At the ML-r2SCAN shifted to the HSE06 gap level, Tl<sub>2</sub>Ni<sub>3</sub>PtSe<sub>6</sub> (thallium nickel platinum selenide) (P-3m1) shows a birefringence in the long-wavelength limit of 0.110.
At the ML-r2SCAN+rVV10 level, Ca<sub>4</sub>Sn<sub>2</sub>P<sub>3</sub>N<sub>2</sub> (Imm2) shows a modulus of elasticity in tension of 86 GPa.